# Predictions of a model fitted to DFT for materials that may not exist (not calculations)

- MgBaTe2O7 in Ama2, nitrogen at the oxygen position: ML-DD-RSH-CAM (remark: further charges may be stable) ε(1-/0) − E_v 3.1 eV
- Mo2Se3S in P3m1, arsenic at the selenium position: ML-r2SCAN+rVV10 with HSE06 band edges (remark: further charges may be stable) ε(1-/0) − E_v 0.1 eV
- C5H8BrIN2OS in P-1, oxygen monovacancy: ML-r2SCAN with HSE06 band edges (remark: further charges may be stable) ε(1-/0) − E_v 3.1 eV
- phosphorus (P) in Cmce, oxygen at a substitutional site: ML-HSE06 hybrid DFT (remark: further charges may be stable) ε(1-/0) − E_v 0.1 eV
- erbium orthophosphate (ErPO4) in I4_1/amd, calcium at the erbium position: ML-r2SCAN with HSE06 band edges (remark: further charges may be stable; 4f levels left out) ε(1-/0) − E_v 1.1 eV
- norsethite barium magnesium carbonate in R-3c, lanthanum at the barium position: ML-DD-RSH-CAM (remark: further charges may be stable) ε(1-/0) − E_v 7.0 eV
- BeCu2SiSe4 in I-42m, nitrogen at the selenium position: ML-DD-RSH-CAM (remark: further charges may be stable) ε(1-/0) − E_v 0.4 eV
- In2Ag2Te3S in C2, nitrogen at the sulfur position: ML-r2SCAN+rVV10 with HSE06 band edges (remark: further charges may be stable) ε(1-/0) − E_v 0.0 eV